Throughout this document, values are a machine-learned model's estimates of what the named functional would produce, not calculations or measurements. Some random noise has been added.

In ML-predicted r2SCAN meta-GGA, the relaxed separation work (lower of the values for leaving the impurity on the film or on the substrate) associated with Ag (111) on WB (112) with 1.3e15 boron atoms per square centimetre where the two meet (remark: not checked against measurements) is 1.2 J m-2.
The relaxed separation energy per unit area for an overlayer of Cu (001) on W2C (111) with chlorine impurities at 4.1e14 cm⁻² at the buried interface (remark: this method has passed no lab check, and failed one on pairs that react), according to ML-predicted r2SCAN+rVV10, is 1.1 J m-2.
Result for the Nb (110)-on-LiF (110) interface carrying oxygen at 1/3 monolayer coverage (remark: this method failed a lab check: a work of adhesion's change between two substrates), ML-predicted r2SCAN+rVV10 level, relaxed work of separation (impurity left on the energetically preferred surface): about 1.03 J m-2.
When an interface holding 5.0e14 atoms/cm² of hydrogen between Ru (0001) and OsO2 (110) (remark: not checked against measurements) is treated with ML-predicted r2SCAN meta-GGA, the separation energy per unit area (after relaxation, impurity kept on the side that minimizes the energy) is 1.2 J m-2.
For the Au (111)/Mo-terminated Mo3Si (001) interface with chlorine at an areal density of 7.0 nm^-2 (remark: not checked against measurements), we find the ML-predicted r2SCAN meta-GGA relaxed work of separation to be about 0.10 J m-2.
ML-predicted r2SCAN+rVV10 relaxed work of adhesion for the Al (111)/Al-terminated AlB2 (0001) junction incorporating 7.5 atoms/nm² of hydrogen (remark: this method has passed no lab check, and failed one on pairs that react): 1.3 J m-2.
For reference, the ML-predicted r2SCAN+rVV10 work of separation after relaxation for the Ga (010)/4H-type SiC (11-20) stack with 2.8e14 atoms/cm² of boron between the layers (remark: this method failed its lab check) is 2.8 J m-2.
The film-substrate work of separation (including relaxation, with the impurity remaining on the surface where it is more stable) for a layer of Cu (001) on a substrate of Ta3N5 (110) with sulfur at an areal density of 13.3 nm^-2 sandwiched between them (remark: not checked against measurements), according to ML-predicted r2SCAN meta-GGA, is 0.19 J m-2.
